Surrogate-model predictions

## 3C-GaP, W_Ga-Fe_i complex
ML-HSE06 results
stabilization energy of the pair in W_Ga(-1) + Fe_i(0) → W_Ga–Fe_i(-1): 0.55 eV

## monoclinic ZrO2 (P21/c), Sb_Zr-V_O pair
ML-HSE06 results
binding energy (positive if they attract) (between neutral defects): 2.02 eV

## rock-salt MgO, complex of a single O vacancy and a single Sn atom replacing Mg at nearest-neighbour separation
ML-predicted HSE06 results
binding energy for Sn_Mg(-1) + v_O(0) → Sn_Mg–v_O(-1): 1.9 eV

## cubic Y2O3, H_i defect next to a single Ti atom replacing Y
ML-predicted HSE06 results
binding energy of the -2 complex: -0.21 eV

## HfO2 (Pca21), nearest-neighbor pair of lutetium replacing a hafnium atom and lanthanum replacing a hafnium atom
ML-HSE06 results
neutral-state association energy: 0.73 eV

## zincblende boron nitride, vanadium at an interstitial site next to arsenic substituting for nitrogen
surrogate HSE06 results
binding energy E_b (As_N⁰ + vanadiumᵢ¹⁺ → (As_N–vanadiumᵢ)¹⁺, energy cost of separating the pair): 0.75 eV

## wurtzite aluminum nitride (P6₃mc), vanadium at an interstitial site neighboring Ca at the Al position
ML-estimated DFT-HSE06 results
binding energy (positive if they attract) (Ca_Al(-1) + vanadium_i(+1) → Ca_Al–vanadium_i(0)): 0.96 eV

## bulk 2H-WS2, single Be atom replacing W paired with Hf on the W sublattice at nearest-neighbour distance
estimated HSE06 results
binding energy when E_F lies at the conduction band's bottom: -1.63 eV

## anatase TiO2, single Be atom replacing Ti as a nearest neighbour of Na at an interstitial site
ML-predicted HSE06 results
binding energy with pair and constituents neutral: 3.1 eV

## bixbyite In2O3, Na on In's site next to Sn on In's site
ML-predicted HSE06 results
energy released by the reaction Na_In(-1) + Sn_In(+1) → Na_In–Sn_In(0): 0.61 eV

## zinc-blende GaAs (F-43m), P occupying one As site as a nearest neighbour of substitutional Sn on the Ga site
ML-predicted HSE06 results
fixed-charge binding energy for P_As(0) + Sn_Ga(+1) → P_As–Sn_Ga(+1): 0.01 eV

## zinc-blende CdTe (F-43m), Ti substituting for Cd beside Br on the Te site
surrogate HSE06 results
binding energy evaluated at the conduction band's bottom: 0.35 eV

## romarchite (tin(II) oxide), vanadium in an interstitial position complexed with a substitutional Ag impurity at the Sn site
estimated HSE06 results
pairing energy for Ag<sub>Sn</sub><sup>-</sup> + vanadium<sub>i</sub><sup>3+</sup> → (Ag<sub>Sn</sub>-vanadium<sub>i</sub>)<sup>2+</sup> (positive = bound): 1.23 eV

## Hf0.5Zr0.5O2 in hafnia's polar orthorhombic form, with Hf and Zr in alternate (001) planes, Ag substituting for Zr next to a single Li interstitial
ML-estimated HSE06 results
binding energy (positive if they attract) (Ag_Zr(0) + Li_i(+1) → Ag_Zr–Li_i(+1)): 0.51 eV

## tetragonal GeO2, C on O's site next to N on O's site
ML-predicted HSE06 results
fixed-charge binding energy (q = +1): 2.55 eV

## zinc-blende InP (F-43m), nearest-neighbour pair of substitutional Lu on the In site and the V_In defect
ML-estimated HSE06 results
binding energy of the complex formed via Lu_In(0) + v_In(0) + h⁺ → Lu_In–v_In(+1): 0.39 eV